ML-r2SCAN shifted to the HSE06 gap gives AlYCu2O2Te2 (C2/m) a n_c(589 nm) of 3.2.
ML-r2SCAN shifted to the HSE06 gap gives Pb2CaMoO6 (Pnma) a n_c(589 nm) of 2.4.